Learned estimates of DFT results for materials that may not exist (not first-principles results)

ML-HSE06 run on triclinic Te11Mo11H14N4O4F14 (P1) finished: estimated energy band gap = 1.24 eV
ML-HSE06 run on monoclinic rubidium magnesium aluminum selenide (RbMgAlSe3) (P2_1/c) finished: estimated energy band gap = 3.58 eV
ML-HSE06 run on rhombohedral CuGe3SnTe5 (R3m) finished: estimated energy band gap = 0.00 eV
ML-HSE06 run on Sr3ZrO5 (C2/m) finished: estimated energy band gap = 4.85 eV
ML-HSE06 run on orthorhombic barium calcium mercury telluride (BaCaHgTe3) (Cmcm) finished: estimated energy band gap = 1.59 eV
ML-HSE06 run on orthorhombic Na2Si2O5 (Pbcm) finished: estimated energy band gap = 6.21 eV
ML-HSE06 run on triclinic cesium bismuth bromide (CsBi2Br7) (P-1) finished: estimated energy band gap = 3.63 eV
ML-HSE06 run on monoclinic bismuth indium tantalum oxide (BiInTa2O8) (P2/c) finished: estimated energy band gap = 4.38 eV
ML-HSE06 run on Hf2SeS5 (P-1) finished: estimated energy band gap = 1.65 eV
ML-HSE06+D3 run on monoclinic VMo2O8F (Cc) finished: estimated energy band gap = 3.18 eV
ML-HSE06 run on rhombohedral Sr7BaMgFe7O24 (R3m) finished: estimated energy band gap = 0.00 eV
ML-HSE06 run on monoclinic sodium lithium oxide (Na4Li2O3) (C2/c) finished: estimated energy band gap = 4.11 eV
ML-DD-r2SCANH with spin-orbit coupling run on trigonal SrMg2Bi2 intermetallic (P-3m1) finished: estimated energy band gap = 1.05 eV
ML-GW (G₀W₀@r2SCAN) run on monoclinic bismuth scandium oxide (BiSc3O6) (P2_1) finished: estimated energy band gap = 4.22 eV
ML-HSE06 run on monoclinic Sr2TiSiO6 (P2_1) finished: estimated energy band gap = 4.34 eV
ML-HSE06 run on orthorhombic Ba3H2Pt2O6 (Pmn2_1) finished: estimated energy band gap = 2.79 eV